The following values are all machine-learning estimates of the named functional's results, rather than calculations or measurements. Some random noise has been added.

Modelling the In3BV complex in germanium with estimated HSE06, one finds that the total binding energy (fully separated minus clustered, neutral charge states throughout) is 2.7 eV.
The table lists the estimated HSE06 binding energy (separated minus paired, all defects neutral) for the Cu_i defect and Ni occupying one Si site on neighbouring sites in SiGe, ordered as zinc blende (the real alloy is random) as 1.5 eV.
Within estimated HSE06, the pair stabilization energy (energy saved by combining two neutral defects into a neutral complex) for a complex of an extra Ni atom between lattice sites and substitutional Hf on the Si site at nearest-neighbour separation in SiGe, ordered as zinc blende (the real alloy is random) comes to about 0.9 eV.
Based on estimated HSE06, the defect-pair binding energy for a single Se atom replacing Ge as a nearest neighbour of interstitial Pd in SiGe (F-43m) (remark: all defects neutral) is estimated at about 0.56 eV.
Estimated full dissociation energy (cost of separating the cluster into a vacancy and individual dopants, all neutral) for a single Ga2As2V defect in Si (Fd-3m) (estimated HSE06): about 6.2 eV.
If you need the stepwise interstitial binding energy for interstitial S trapped by a single C4V defect in Si (remark: all defects neutral), estimated HSE06 gives 2.8 eV.
